Estimates for ideal, clean interfaces

| Crystal | Method | Remark | Work of separation [J/m²] |
|---|---|---|---|
| tetragonal Ni$_{2}$B(101)/cubic TiIr$_{3}$(110) interface | surrogate r2SCAN+rVV10 | - | 5.11 |
| hexagonal Mg(0001)/cubic PdCu$_{3}$(111) interface | surrogate r2SCAN+rVV10 | - | 2.61 |
| I41md NbAs(101) on P4/nmm PrOI(001) | surrogate r2SCAN+rVV10 | this method failed a lab check: work of separation | 0.29 |
| Pm-3n W(110) on C2/c Ta6S(001) | surrogate r2SCAN+rVV10 | - | 6.39 |